ML-r2SCAN meta-GGA predicts that a (201) slab of LaAg3Se4 [No. 12] has a work function of 5.22 eV.
ML-r2SCAN meta-GGA predicts that amorphous SiO2/HfO2 with an oxide layer of 50% Ca and 50% Pb (remark: a learned potential made the glass; this method failed a lab check; the HfO2 is largely crystalline) has a threshold shift of -0.888 V.
ML-r2SCAN, quasi-harmonic to first order gives Zr2GeO6 [P21/c] a mean linear thermal expansion at 300 K by r2SCAN of 5.8 10⁻⁶/K.
an ML model of a dielectric-dependent hybrid with spin–orbit coupling predicts that the BaHf0.25Ti0.75O3/PbTiO3 interface, strained to SrHf0.5Ge0.5O3 (001) (remark: this method failed a lab check) has an electron barrier from the first layer into the second of 0.03 eV.